At the ML-r²SCAN level, the (40-41) surface plane of hexagonal Nb4Mn3Se [P-6m2] shows a surface energy of 1.68 J/m². At the ML-r2SCAN on a learned potential's paths level, mercury vacancy hopping in hexagonal NdHg3 [P63/mmc] (path: the easiest) shows a migration barrier of 0.36 eV. At the ML model of a dielectric-dependent hybrid + SOC level, the junction between β-Al0.5In0.25Ga1.25O3 and β-(Al0.625Ga0.375)2O3, strained to β-Al0.5In0.25Ga1.25O3 (001) (remark: this method failed a lab check) shows an electron barrier from the first layer into the second of 0.86 eV. At the ML-HSE level, the (011) surface of ZnSeO4·5H2O [P-1] (from the bulk band edges) shows an ionization potential of 8.53 eV. At the ML-r²SCAN level, orthorhombic Ca2ScGaSe5 [Cmc21] (remark: without LO-TO splitting) shows a highest zone-center phonon frequency of 323 cm⁻¹. At the ML-r2SCAN+rVV10 level, the (001) surface plane of monoclinic Na3ScU2Te6 [C2/m] (from the bulk band edges) shows an ionization potential of 2.38 eV. According to ML-r²SCAN, tetragonal ordered ZnSe0.8S0.2 [I-4] has a formation energy of -0.87 eV per atom. At the ML-HSE level, Sr2Hf3GeN4O4 [P1] shows an electronic permittivity of 4.75. At the ML-r2SCAN with hybrid band edges level, the a-Be0.8Ca0.2O–InP interface (remark: a learned potential made the glass; this method failed a lab check) shows an electron barrier of 3.37 eV. At the ML-r2SCAN with HSE06's shift level, non-crystalline Ti32Se34S34 (remark: a learned potential made the glass; this method failed a lab check) shows a predicted Tauc gap of 1.78 eV. At the ML-r2SCAN+U level, rhombohedral VSb3(PO4)6 [R3] (remark: without LO-TO splitting) shows a highest zone-center phonon frequency of 1269 cm⁻¹. At the ML-r²SCAN level, CdZn2WO6 [R3] shows an electronic permittivity of 5.01. According to ML-r2SCAN+rVV10 with HSE06 band edges, hexagonal ZnO(10-10)/cubic SnTe(100) has a valence offset (film less substrate) of -2.76 eV. At the ML-r²SCAN level, the interface between largely disordered SnCd and a-Al2O3 (remark: a learned potential made the glass) shows a unrelaxed work of separation of 0.60 J/m². At the ML-DD-RSH-CAM level, an arsenic antisite on the lithium site in orthorhombic LiCaAs [Pnma] (remark: further charges may be stable) shows a transition level above valence band (0/-1) of 1.31 eV. According to ML-r2SCAN+rVV10 with HSE06 band edges, rhombohedral CuGaO2(01-12)/tetragonal CuAlS2(101) has a valence offset (film less substrate) of -0.58 eV. At the ML-r2SCAN+rVV10 with HSE06 band edges level, P6/mmm LaCu2(10-11) on Fm-3m TbN(100) (remark: this method failed a lab check; 4f levels left out) shows an electron barrier of -0.34 eV. According to ML-r2SCAN+rVV10, monolayer PdSe2 on TaN(110) has a unrelaxed work of separation of 4.66 J/m². At the ML-r²SCAN level, trigonal Ba6LiGa13O26 [P3m1] shows a hole mass of 11.0 m_e. At the ML-r²SCAN level, orthorhombic Zr3Ni3Ge8 [Immm] shows a formation energy of -0.45 eV per atom. According to ML-r²SCAN, monoclinic Ni8Rh2Ge [C2/m] has a plasma energy in r2SCAN of 3.90 eV. According to ML-r2SCAN+rVV10, the Td-MoTe2/Sb2Te3 monolayer contact has a unrelaxed work of separation of 0.27 J/m². At the ML-HSE level, monoclinic CaSb10O10S6 [C2/c] shows a predicted band gap of 2.54 eV. At the ML model of the study of adsorption in HSE06+D4 (starting from r2SCAN's structures) level, the (110) surface plane of cubic V7Pt [Fm-3m] shows an adsorption energy of CH3 by HSE06+D4 of -0.52 eV.